Approximate values from a learned model for possibly hypothetical materials (not calculations).

Within ML-r²SCAN, Ba12Li6N (R-3) is found to have a volume of 47 Å³ per atom.
Within ML-r²SCAN, Ca7CdSe4Te4 (C2) is found to have a density of 4.3 g/cm³.
I4/mmm La2BiO2(101) on P-6m2 WC(10-11) was studied in ML-r²SCAN+rVV10, where its contact potential equals -1.2 eV.
Within ML-r²SCAN+rVV10, Ca3Bi2S6 (C2/m) is found to have a vibrational free energy (50 K) of 31 meV/atom.